GaAs0.25P0.75/AlAs0.5625P0.4375 interface on a (001) GaP substrate by ML-HSE06 + spin-orbit coupling (remark: this method failed a lab check) -> VBO (GaAs0.25P0.75 − AlAs0.5625P0.4375) 0.4 eV
In0.375Al0.5Ga0.125Sb/Al0.8125Ga0.1875As0.0625Sb0.9375 interface on a (001) GaSb substrate by ML-HSE06 + spin-orbit coupling (remark: this method failed a lab check) -> VBO (In0.375Al0.5Ga0.125Sb − Al0.8125Ga0.1875As0.0625Sb0.9375) 0.3 eV